Estimates for ideal, clean interfaces

- Cmce CoGe2(111) on I4mm BaSrTi2O6(110) [perovskite (100)]: ML-r2SCAN+rVV10 (remark: this method failed a lab check: work of separation) work of separation 1.4 J/m²
- cubic TiN (100) grown on CsCl-type PrHg (110): ML-r2SCAN+rVV10 work of separation 1.41 J/m²